ScRh2In (P4/mmm) by ML-r2SCAN meta-GGA → resistivity times mean free path along best axis 31.4 ×10⁻¹⁶ Ω m²
BaRh3Sn2 (P6/mmm) by ML-r2SCAN meta-GGA → resistivity times mean free path along best axis 7.7 ×10⁻¹⁶ Ω m²
Bi8IrPd14Pt7Rh2 (P-31m) by ML-r2SCAN meta-GGA → resistivity times mean free path along best axis 17.5 ×10⁻¹⁶ Ω m²
Ca2Cu7B (No. 115) by ML-r2SCAN meta-GGA → resistivity times mean free path along best axis 11.4 ×10⁻¹⁶ Ω m²
AgZnAl2 (P4/mmm) by ML-r2SCAN meta-GGA → resistivity times mean free path along best axis 7.1 ×10⁻¹⁶ Ω m²
BaAgPt2Zn (No. 119) by ML-r2SCAN meta-GGA → resistivity times mean free path along best axis 17.0 ×10⁻¹⁶ Ω m²
Pd4Sb3Zn (No. 189) by ML-r2SCAN meta-GGA → resistivity times mean free path along best axis 12.6 ×10⁻¹⁶ Ω m²
Zr2In2Ge2Ir3Pd2 (No. 119) by ML-r2SCAN meta-GGA → resistivity times mean free path along best axis 15.8 ×10⁻¹⁶ Ω m²
SrRh2O6 (No. 162) by ML-r2SCAN meta-GGA → resistivity times mean free path along best axis 136 ×10⁻¹⁶ Ω m²
MoNiAu2 (No. 123) by ML-r2SCAN meta-GGA → resistivity times mean free path along best axis 8.1 ×10⁻¹⁶ Ω m²
FeAl4 (No. 139) by ML-r2SCAN meta-GGA → resistivity times mean free path along best axis 14.1 ×10⁻¹⁶ Ω m²
Ca3TaGaAg (P4/nmm) by ML-r2SCAN meta-GGA → resistivity times mean free path along best axis 17.1 ×10⁻¹⁶ Ω m²
TiNi9Si2 (No. 123) by ML-r2SCAN meta-GGA → resistivity times mean free path along best axis 23.0 ×10⁻¹⁶ Ω m²
Nb2CoFe3 (No. 194) by ML-r2SCAN meta-GGA → resistivity times mean free path along best axis 15.7 ×10⁻¹⁶ Ω m²
TaMnPbSe7 (C2/m) by ML-r²SCAN+rVV10 → resistivity times mean free path along best axis 32.4 ×10⁻¹⁶ Ω m²
Ba4Sr4Pd3Au3 (No. 83) by ML-r²SCAN+rVV10 → resistivity times mean free path along best axis 33.7 ×10⁻¹⁶ Ω m²